Surrogate-model predictions

Task: estimate the estimated r2SCAN+rVV10 result for a hexagonal CdSe(11-20)/cubic SrCl2(110) stack.
Answer: ideal work of separation (W_sep) 0.29 J m-2

Q: What does estimated r2SCAN+rVV10 give for F-43m GaSb(110) on I-42d AgAlTe2(101)?
A: The ideal work of separation (W_sep) is 0.57 J m-2.

Q: What does estimated r2SCAN+rVV10 give for P21/m HfTe3(001) on Pm-3m YAg(100)?
A: The ideal work of separation (W_sep) is 2.3 J m-2.

Q: What does estimated r2SCAN+rVV10 give for a tetragonal TiAl3(112)/hexagonal AuSn(0001) stack?
A: The ideal work of separation (W_sep) is 2.57 J m-2.